Estimates, from a fitted model

# ML-estimated elastic constant c12 [GPa]; ML-estimated thermal expansion coefficient [ppm/K]
Ag0.99Au0.01 92, 19.1
KCl0.57I0.43 6.6, 39.4
Fe0.16Pd0.84 [Fm-3m] 160, 12.7
Ru0.3Au0.7 168, 11.9
Os0.45Ru0.55 209, 5.5
InCu 68, 18.6
Ta3In7 72, 11.3
PrHBr4 18.8, 26.3